compound  space group  system  functional  remark  acceptor ionization energy (0/1-) [eV]
monoclinic Al2 Ga1 Sb3  Cc, No. 9  Mg<sub>Al</sub>  ML-r2SCAN+rVV10 with HSE06 band edges  further charges may be stable  0.01